ML estimates for possibly hypothetical materials (not simulated directly):

Compound	Method	Remark	Density [g/cm³]
Y-B-Ta amorphous alloy (35 at.% B and 17 at.% Ta, balance Y)	ML-r2SCAN	a learned potential made the glass	6.1
amorphous hafnium indium strontium oxide (Hf0.5In0.39Sr0.11O1.695)	ML-r2SCAN+rVV10	a learned potential made the glass	7.9
amorphous Hf-doped SiO2 (4 cation % Hf)	ML-r2SCAN+rVV10	a learned potential made the glass	2.4
a-Se-Ge-S (30 at.% Ge and 8 at.% S, balance Se)	ML-r2SCAN+rVV10	a learned potential made the glass	3.9
a-Te-Se-Si-La (13 at.% Se, 10 at.% Si and 10 at.% La, balance Te)	ML-r2SCAN+rVV10	a learned potential made the glass	5.2
amorphous tin silicon zinc oxide (Sn0.72Si0.16Zn0.12O1.88)	ML-r2SCAN+rVV10	a learned potential made the glass	5.8
Co-Pt-Al amorphous alloy (16 at.% Pt and 11 at.% Al, balance Co)	ML-r2SCAN	a learned potential made the glass	10.3
a-S-As-Se (10 at.% As and 2 at.% Se, balance S)	ML-r2SCAN+rVV10	a learned potential made the glass	2.3
amorphous zirconium bismuth oxide (Zr0.72Bi0.28O1.86)	ML-r2SCAN+rVV10	a learned potential made the glass	6.5
a-Se-Ge-S-Te (32 at.% Ge, 8 at.% S and 6 at.% Te, balance Se)	ML-r2SCAN+rVV10	a learned potential made the glass	4.1
amorphous Sb17Ag8Ge4Se71	ML-r2SCAN+rVV10	a learned potential made the glass	5.1
amorphous P66W21Zr13 oxide	ML-r2SCAN+rVV10	a learned potential made the glass	3.7
amorphous S7Se93	ML-r2SCAN+rVV10	a learned potential made the glass	4.0
amorphous Nb81Ta19 oxide	ML-r2SCAN+rVV10	a learned potential made the glass	4.7
amorphous tin gallium tellurium oxide (Sn0.4Ga0.33Te0.27O1.835)	ML-r2SCAN+rVV10	a learned potential made the glass	5.8
Zr-Ti-Ge amorphous alloy (31 at.% Ti and 11 at.% Ge, balance Zr)	ML-r2SCAN	a learned potential made the glass	6.0
Nb-Mg-Sb amorphous alloy (32 at.% Mg and 20 at.% Sb, balance Nb)	ML-r2SCAN+rVV10	a learned potential made the glass	5.9
a-Se-Sb-Ga (25 at.% Sb and 8 at.% Ga, balance Se)	ML-r2SCAN+rVV10	a learned potential made the glass	5.0
amorphous Al67Mg27Si6 oxide	ML-r2SCAN+rVV10	a learned potential made the glass	3.0
W-Y-Fe amorphous alloy (11 at.% Y and 10 at.% Fe, balance W)	ML-r2SCAN	a learned potential made the glass	15.3
a-Si-P-Y-O (cation ratio Si:P:Y = 90:6:4)	ML-r2SCAN+rVV10	a learned potential made the glass	2.3
a-SiCaAlON (31.3 at.% Si, 5.8 at.% Ca, 4.6 at.% Al, 23.9 at.% O and 34.4 at.% N)	ML-r2SCAN+rVV10	a learned potential made the glass	2.9
amorphous bismuth germanium silicon oxide (Bi0.51Ge0.43Si0.06O1.745)	ML-r2SCAN+rVV10	a learned potential made the glass	6.6
amorphous Ta51Si20Hf14Al15 oxide	ML-r2SCAN+rVV10	a learned potential made the glass	6.2